Estimates for ideal, clean interfaces

Compound	Theory	Remark	Work of separation [J/m²]
Co2MnGa(111)/Cr(111)	ML-r2SCAN+rVV10	-	5.47
Im-3m Na(100) on P-3m1 Sm2O2S(01-11)	ML-r2SCAN+rVV10	this method failed a lab check: work of separation	0.55
HfRu(110)/Zn2SnO4(001) [spinel (100)]	ML-r2SCAN+rVV10	this method failed a lab check: work of separation	2.69
Cmcm SrSn(010) on F-43m ZnSe(110)	ML-r2SCAN+rVV10	this method failed a lab check: work of separation	0.64
Pd(111)/ZrTe2(0001)	ML-r2SCAN+rVV10	-	1.37
In(101)/Ir(110)	ML-r2SCAN+rVV10	-	3.71
Pm-3m Ni3Ge(111) on P6222 NbGe2(0001)	ML-r2SCAN+rVV10	-	4.06
P63/mmc V2GaC(10-10) on Im-3m Mo(110)	ML-r2SCAN+rVV10	-	2.89